## cubic PuOs2 (space group Fd-3m, #227)
ML-r2SCAN meta-GGA results
plasma frequency: 2.99 eV

## monoclinic CsCaPSe4 (space group P2_1/m, #11)
ML-r²SCAN+rVV10 results
hole mass: 1.16 m_e

## monoclinic CaSrLuLaO6 (space group P2_1, #4), temperature: 300
ML-r2SCAN meta-GGA results
mean lattice thermal conductivity with one isotope of each element at 300 K by the Boltzmann equation in r2SCAN: 2.05 W/(m K)

## glassy Hf0.82Y0.1Al0.08O1.91
ML-r²SCAN+rVV10 results
remark: a learned potential made the glass
Young's modulus: 148 GPa

## monoclinic C6H6AlN3O4 (space group P2_1/c, #14)
ML-r²SCAN+rVV10 results
mean electron effective mass: 6.5 m_e

## Zn0.875Mg0.125Se0.25Te0.75/In0.4375Al0.1875Ga0.375As grown on InP(001)
ML-HSE06+SOC results
remark: this method failed a lab check
hole barrier from the first layer into the second: -0.09 eV

## Pd(001) in contact with B-terminated aluminium diboride-structured HfB2(0001)
ML-r²SCAN+rVV10 results
remark: this method failed a lab check
work of separation: 4.83 J/m²

## orthorhombic YMo2SiC (space group Cmcm, #63)
ML-r2SCAN meta-GGA results
formation energy: -0.52 eV/atom

## SrGa2Se4 (space group I-4)
ML-r2SCAN meta-GGA results
mean lattice thermal conductivity with one isotope of each element at 300 K by the Boltzmann equation in r2SCAN: 1.18 W/(m K)

## RbHoO2(10-14) (R-3m) with a TmAu(100) (Pm-3m) overlayer, fit 3
ML-r²SCAN+rVV10 results
remark: this method failed a lab check
work of separation: 1.26 J/m²

## tetragonal Ca2SnO4 (space group P4_122, #91), migration of the Ca vacancy, ion charge: 2, path: the easiest
ML-HSE06 on a learned potential's paths results
migration barrier: 0.78 eV

## Fd-3m Ge(100) on Im-3 IrSb3(110)
ML-r²SCAN+rVV10 with HSE06 band edges results
valence offset (film less substrate): -0.07 eV